Output of a DFT surrogate (not first-principles results)

According to ML-r2SCAN, from the Fermi surface, rhombohedral Y4NbN5 (R-3c, No. 167) has a mean plasma energy ħω_p of 3.63 eV.

According to ML-r²SCAN, monoclinic Ta11Al4 (P2/m, No. 10) has a plasma frequency of 2.45 eV.

At the ML-r²SCAN level, hexagonal SrMgPd (P-62m, No. 189) shows a plasma frequency of 3.74 eV.

According to ML-r²SCAN, hexagonal Fe7Ge4 (P63/mmc, No. 194) has a plasma frequency of 2.94 eV.

At the ML-r²SCAN level, rhombohedral Hf2Ti6WN9 (R3m, No. 160) shows a r2SCAN plasma frequency of 5.19 eV.

According to ML-r²SCAN, orthorhombic PdPtP (Pnma, No. 62) has a plasma frequency of 4.00 eV.

According to ML-r²SCAN, tetragonal NiPd4Zn3 (P4/mmm, No. 123) has a plasma frequency of 4.53 eV.

At the ML-r²SCAN level, rhombohedral NiZr3S6 (R-3, No. 148) shows a plasma frequency of 1.60 eV.